Crystal; Symmetry; Case; Theory; Result
Mo(NO4)F; C2/m; at 300 K; ML-r²SCAN+U; phonon thermal conductivity of the isotopically pure crystal 1.82 W m⁻¹ K⁻¹
Ga4SiC4; Pbcn; -; ML-r²SCAN+rVV10; directionally averaged lattice thermal conductivity κl at room temperature for a monoisotopic composition (Peierls–Boltzmann equation, r2SCAN) 11.6 W m⁻¹ K⁻¹
Ba2HOI; Cmme; for T = 300 K; ML-r²SCAN; phonon thermal conductivity of the isotopically pure crystal 2.03 W m⁻¹ K⁻¹
Na3Ge3TaSi2O14; P1; for T = 300 K; ML-r²SCAN; phonon thermal conductivity of the isotopically pure crystal 1.53 W m⁻¹ K⁻¹
ZnGeAsP; P21; -; ML-r²SCAN; directionally averaged lattice thermal conductivity κl at room temperature for a monoisotopic composition (Peierls–Boltzmann equation, r2SCAN) 23.4 W m⁻¹ K⁻¹
MnInAlTe4; I-4; -; ML-r²SCAN+rVV10; directionally averaged lattice thermal conductivity κl at room temperature for a monoisotopic composition (Peierls–Boltzmann equation, r2SCAN) 3.6 W m⁻¹ K⁻¹
Ag2Sc2TeS3; C2; at 300 K; ML-r²SCAN; phonon thermal conductivity of the isotopically pure crystal 0.66 W m⁻¹ K⁻¹
Ho2O2Se; P-3m1; at 300 K; ML-r²SCAN; phonon thermal conductivity of the isotopically pure crystal 16.1 W m⁻¹ K⁻¹
Mg2ZnTe3; Cc; for T = 300 K; ML-r²SCAN+rVV10; phonon thermal conductivity of the isotopically pure crystal 10.4 W m⁻¹ K⁻¹
Zn3Al2Te6; C2; -; ML-r²SCAN; directionally averaged lattice thermal conductivity κl at room temperature for a monoisotopic composition (Peierls–Boltzmann equation, r2SCAN) 5.9 W m⁻¹ K⁻¹
K4Mg7Sn6Sb10; R3c; temperature: 300; ML-r²SCAN; directionally averaged lattice thermal conductivity κl at room temperature for a monoisotopic composition (Peierls–Boltzmann equation, r2SCAN) 0.60 W m⁻¹ K⁻¹
LiPbAt3; P3m1; -; ML-r²SCAN; directionally averaged lattice thermal conductivity κl at room temperature for a monoisotopic composition (Peierls–Boltzmann equation, r2SCAN) 0.64 W m⁻¹ K⁻¹
Ba11As4Se5; P1; temperature: 300; ML-r²SCAN+rVV10; directionally averaged lattice thermal conductivity κl at room temperature for a monoisotopic composition (Peierls–Boltzmann equation, r2SCAN) 0.87 W m⁻¹ K⁻¹
Rb2Re3S6; C2/c; at 300 K; ML-r²SCAN+rVV10; phonon thermal conductivity of the isotopically pure crystal 2.23 W m⁻¹ K⁻¹
LaMgScS4; Imma; at 300 K; ML-r²SCAN; phonon thermal conductivity of the isotopically pure crystal 4.0 W m⁻¹ K⁻¹
Pr7AlNb8O32; C2; for T = 300 K; ML-r²SCAN; phonon thermal conductivity of the isotopically pure crystal 2.31 W m⁻¹ K⁻¹
CdGa2TeSe3; P-1; for T = 300 K; ML-r²SCAN+rVV10; phonon thermal conductivity of the isotopically pure crystal 3.3 W m⁻¹ K⁻¹
Fr2Hg3Ge2S8; P-1; at 300 K; ML-r²SCAN+rVV10; phonon thermal conductivity of the isotopically pure crystal 0.43 W m⁻¹ K⁻¹
Be2SnGeSb4; I-4; -; ML-r²SCAN; directionally averaged lattice thermal conductivity κl at room temperature for a monoisotopic composition (Peierls–Boltzmann equation, r2SCAN) 24.3 W m⁻¹ K⁻¹
GaSi3Tc2Ag3O13; Cmc21; for T = 300 K; ML-r²SCAN; phonon thermal conductivity of the isotopically pure crystal 1.34 W m⁻¹ K⁻¹
BaGa2Ti2O8; P21/c; for T = 300 K; ML-r²SCAN; phonon thermal conductivity of the isotopically pure crystal 2.12 W m⁻¹ K⁻¹
double perovskite La2MgSnO6; -; for T = 300 K; ML-r²SCAN; phonon thermal conductivity of the isotopically pure crystal 4.5 W m⁻¹ K⁻¹
K2NaMnO4; P21/m; for T = 300 K; ML-r²SCAN+U; phonon thermal conductivity of the isotopically pure crystal 0.92 W m⁻¹ K⁻¹
Ba2ScAlIn2Te8; P4/nbm; for T = 300 K; ML-r²SCAN+rVV10; phonon thermal conductivity of the isotopically pure crystal 1.02 W m⁻¹ K⁻¹
Ca2YScTe2P2; P-1; for T = 300 K; ML-r²SCAN+rVV10; phonon thermal conductivity of the isotopically pure crystal 4.3 W m⁻¹ K⁻¹
Na2NbSe3; C2/m; temperature: 300; ML-r²SCAN+rVV10; directionally averaged lattice thermal conductivity κl at room temperature for a monoisotopic composition (Peierls–Boltzmann equation, r2SCAN) 1.63 W m⁻¹ K⁻¹
Ba3SbN; P63/mmc; for T = 300 K; ML-r²SCAN+rVV10; phonon thermal conductivity of the isotopically pure crystal 1.54 W m⁻¹ K⁻¹
LaAg3P2S8; C2/c; -; ML-r²SCAN+rVV10; directionally averaged lattice thermal conductivity κl at room temperature for a monoisotopic composition (Peierls–Boltzmann equation, r2SCAN) 0.54 W m⁻¹ K⁻¹
Ca8GeTeP8; Pmm2; -; ML-r²SCAN; directionally averaged lattice thermal conductivity κl at room temperature for a monoisotopic composition (Peierls–Boltzmann equation, r2SCAN) 3.08 W m⁻¹ K⁻¹
K2CuTaS4; Fddd; at 300 K; ML-r²SCAN+rVV10; phonon thermal conductivity of the isotopically pure crystal 0.86 W m⁻¹ K⁻¹
Ba5CuAs3; I4mm; -; ML-r²SCAN; directionally averaged lattice thermal conductivity κl at room temperature for a monoisotopic composition (Peierls–Boltzmann equation, r2SCAN) 0.71 W m⁻¹ K⁻¹
Ag2MgSnSeS3; Cm; for T = 300 K; ML-r²SCAN; phonon thermal conductivity of the isotopically pure crystal 0.78 W m⁻¹ K⁻¹